Estimated by a model fitted to DFT

silicon-I, defect pair of Mn at an interstitial site and Cl at an interstitial site | estimated HSE06 | binding energy of the complex (positive if bound) for neutral defects 1.31 eV
bixbyite indium oxide, defect pair of F at an interstitial site and a vacant O site | ML-HSE06 | binding energy of the complex (positive if bound) for Va<sub>O</sub><sup>2+</sup> + F<sub>i</sub><sup>0</sup> -> (Va<sub>O</sub>-F<sub>i</sub>)<sup>2+</sup> 0.67 eV
monoclinic ordered Hf<sub>0.5</sub>Zr<sub>0.5</sub>O<sub>2</sub> (No. 7), defect pair of Si incorporated on the Hf sublattice and Re incorporated on the Zr sublattice, ordered mixed crystal | estimated HSE06 (remark: shallow levels aren't counted) | donor level (+/0) below E<sub>c</sub> 1.82 eV
orthorhombic hafnium oxide (No. 29), defect pair of Ni incorporated on the Hf sublattice and Mn incorporated on the Hf sublattice | surrogate HSE06 | binding energy of the complex (positive if bound) for Mn<sub>Hf</sub><sup>2-</sup> + Ni<sub>Hf</sub><sup>2-</sup> -> (Mn<sub>Hf</sub>-Ni<sub>Hf</sub>)<sup>4-</sup> -0.37 eV
orthorhombic disilicon dinitride oxide (No. 36), defect pair of vanadium at an interstitial site and Se incorporated on the N sublattice | ML-HSE06 (remark: shallow levels aren't counted) | triple donor level (3+/2+) above E<sub>v</sub> 1.58 eV
h-BN (P63/mmc), N on B's site next to Si on B's site | surrogate HSE06 (remark: shallow levels aren't counted) | donor level (+/0) above E<sub>v</sub> 3.1 eV
monoclinic IGZO (No. 10), defect pair of Li incorporated on the In sublattice and Hf incorporated on the In sublattice, ordered mixed crystal | ML-predicted HSE06 | binding energy of the complex (positive if bound) for neutral defects 2.88 eV
α-gallium nitride, defect pair of Ti incorporated on the Ga sublattice and Fe incorporated on the Ga sublattice | ML-HSE06 | binding energy of the complex (positive if bound) for Fe<sub>Ga</sub><sup>0</sup> + Ti<sub>Ga</sub><sup>+</sup> -> (Fe<sub>Ga</sub>-Ti<sub>Ga</sub>)<sup>+</sup> 0.07 eV
alpha-SnO (P4/nmm), Na on Sn's site next to Si on Sn's site | estimated HSE06 | binding energy of the complex (positive if bound) for E<sub>F</sub> at midgap 0.2 eV
4H-silicon carbide, defect pair of Co at an interstitial site and Cl incorporated on the C sublattice | ML-estimated HSE06 (remark: shallow levels aren't counted) | transition level (4+/3+) below E<sub>c</sub> 2.36 eV
zinc-blende GaAs (F-43m), C on As's site next to Nb on Ga's site | ML-estimated HSE06 | binding energy of the complex (positive if bound) for C<sub>As</sub><sup>-</sup> + Nb<sub>Ga</sub><sup>0</sup> -> (C<sub>As</sub>-Nb<sub>Ga</sub>)<sup>-</sup> 0.08 eV
beta-gallium oxide, defect pair of P incorporated on the Ga sublattice and Cl incorporated on the O sublattice | surrogate HSE06 | binding energy of the complex (positive if bound) for Cl<sub>O</sub><sup>+</sup> + P<sub>Ga</sub><sup>2+</sup> -> (Cl<sub>O</sub>-P<sub>Ga</sub>)<sup>3+</sup> -1.14 eV
α-quartz silica, defect pair of Cu at an interstitial site and Y incorporated on the Si sublattice | ML-predicted HSE06 (remark: shallow levels aren't counted) | transition level (0/2-) above E<sub>v</sub> 6.7 eV
2H-tungsten diselenide, defect pair of N at an interstitial site and S incorporated on the Se sublattice | ML-predicted HSE06 (remark: shallow levels aren't counted) | acceptor level (0/-) below E<sub>c</sub> 0.5 eV
β-Si3N4 (P63/m), B on Si's site next to C on N's site | surrogate HSE06 (remark: shallow levels aren't counted) | double acceptor level (-/2-) above E<sub>v</sub> 3.25 eV
m-zirconia, defect pair of Se incorporated on the O sublattice and F incorporated on the O sublattice | ML-predicted HSE06 | binding energy of the complex (positive if bound) for E<sub>F</sub> at midgap 0.24 eV